Estimated by a model fitted to DFT

{"formula": "cubic LuRh2(110)/tetragonal Pd4S(001)", "xc": "ML-predicted r²SCAN+rVV10", "work of separation [J/m²]": 3.87}
{"formula": "cubic CoAl(100)/cubic TiPtGe(100)", "xc": "ML-predicted r²SCAN+rVV10", "remark": "this method failed a lab check: work of separation", "work of separation [J/m²]": 4.49}
{"formula": "cubic HfRu(110)/rutile RuO2(101)", "xc": "ML-predicted r²SCAN+rVV10", "work of separation [J/m²]": 4.28}
{"formula": "orthorhombic Ag3Sn(100)/rhombohedral InF3(0001)", "xc": "ML-predicted r²SCAN+rVV10", "remark": "this method failed a lab check: work of separation", "work of separation [J/m²]": 0.52}
{"formula": "orthorhombic LaAsTe(001)/zinc-blende BeTe(100)", "xc": "ML-predicted r²SCAN+rVV10", "work of separation [J/m²]": 0.93}
{"formula": "P63/mmc Lu(10-10) on I4/mcm Fe2B(001)", "xc": "ML-predicted r²SCAN+rVV10", "work of separation [J/m²]": 4.06}
{"formula": "Pm-3m ScAl3(100) on R-3m PdCoO2(0001)", "xc": "ML-predicted r²SCAN+rVV10", "work of separation [J/m²]": 5.54}
{"formula": "tetragonal SrGa4(112)/cubic InAs(110)", "xc": "ML-predicted r²SCAN+rVV10", "remark": "this method failed a lab check: work of separation", "work of separation [J/m²]": 1.09}
{"formula": "trigonal Ti2O(10-10)/cubic YSe(100)", "xc": "ML-predicted r²SCAN+rVV10", "work of separation [J/m²]": 2.11}
{"formula": "cubic CsBr(110)/orthorhombic PbZrO3(100)", "xc": "ML-predicted r²SCAN+rVV10", "work of separation [J/m²]": 0.61}
{"formula": "Nb-terminated aluminium diboride-type NbB2(0001) with a Ti(0001) overlayer", "xc": "ML-predicted r²SCAN+rVV10", "remark": "this method has passed no lab check, and failed one on pairs that react", "work of separation [J/m²]": 4.87}
{"formula": "Im-3m W(100) on Cmcm HfSi2(010)", "xc": "ML-predicted r²SCAN+rVV10", "work of separation [J/m²]": 4.91}
{"formula": "Pb(001) on HfGeO4(112) (scheelite structure)", "xc": "ML-predicted r²SCAN+rVV10", "remark": "this method failed a lab check: a work of adhesion's change between two substrates", "work of separation [J/m²]": 0.93}
{"formula": "tetragonal Hf3Ge2(100)/orthorhombic Mo2C(101)", "xc": "ML-predicted r²SCAN+rVV10", "work of separation [J/m²]": 4.74}
{"formula": "cubic CoSi(100)/WC-type ZrTe(10-10)", "xc": "ML-predicted r²SCAN+rVV10", "work of separation [J/m²]": 1.07}
{"formula": "orthorhombic ScGe2(010)/rhombohedral TlSbTe2(01-12)", "xc": "ML-predicted r²SCAN+rVV10", "remark": "this method failed a lab check: work of separation", "work of separation [J/m²]": 1.46}
{"formula": "Pnma PtGe(101) on R-3m Bi3Se4(0001)", "xc": "ML-predicted r²SCAN+rVV10", "work of separation [J/m²]": 0.79}
{"formula": "MAX-phase V2GaC(0001)/cubic LaZn(111)", "xc": "ML-predicted r²SCAN+rVV10", "work of separation [J/m²]": 3.04}
{"formula": "cubic TiC(100)/hexagonal LaZn5(11-21)", "xc": "ML-predicted r²SCAN+rVV10", "work of separation [J/m²]": 2.2}
{"formula": "tetragonal Hf3Ge2(110)/half-Heusler NbFeSb(110)", "xc": "ML-predicted r²SCAN+rVV10", "remark": "this method failed a lab check: work of separation", "work of separation [J/m²]": 3.47}
{"formula": "trigonal CdAs2O6(10-10)/cubic BAs(100)", "xc": "ML-predicted r²SCAN+rVV10", "work of separation [J/m²]": 2.85}
{"formula": "P4/nmm InBi(001) on P4/mmm MnGa(001)", "xc": "ML-predicted r²SCAN+rVV10", "work of separation [J/m²]": 1.72}
{"formula": "tetragonal Sn(110)/rhombohedral CdCN2(11-20)", "xc": "ML-predicted r²SCAN+rVV10", "remark": "this method failed a lab check: work of separation", "work of separation [J/m²]": 0.68}
{"formula": "scheelite-type CaMoO4(001) with an Al3Sc(111) overlayer", "xc": "ML-predicted r²SCAN+rVV10", "remark": "this method failed a lab check: a work of adhesion's change between two substrates", "work of separation [J/m²]": 0.95}